Estimates for ideal, clean interfaces

{"compound": "F4̄3m GaSb(110) deposited on F4̄3m TiPtGe(100)", "method": "surrogate r2SCAN+rVV10", "work of separation [J/m²]": 1.53}